Learned estimates of DFT results.

Pt3Pb2Te2 (2L) was studied in ML-r2SCAN+rVV10 (remark: this method failed a lab check), where its work of adhesion equals 0.568 J m-2.
Within ML-r2SCAN+rVV10, TaMoTe5 (2L) (remark: this method failed a lab check) is found to have a work of adhesion of 0.369 J m-2.
Within ML-r2SCAN+rVV10, Sr(OH)2 (2L) (remark: this method failed a lab check) is found to have a work of adhesion of 0.477 J m-2.
bilayer CdAlCl4 was studied in ML-r2SCAN+rVV10 (remark: this method failed a lab check), where its work of adhesion equals 0.165 J m-2.
Within ML-r2SCAN+rVV10, YGaI (2L) (remark: this method failed a lab check) is found to have a work of adhesion of 0.236 J m-2.
Within ML-r2SCAN+rVV10, ZrSeS (2L) (remark: this method failed a lab check) is found to have a work of adhesion of 0.278 J m-2.
SiH (2L) was studied in ML-r2SCAN+rVV10 (remark: this method failed a lab check), where its work of adhesion equals 0.155 J m-2.
Within ML-r2SCAN+rVV10, RhTeCl (2L) (remark: this method failed a lab check) is found to have a work of adhesion of 0.290 J m-2.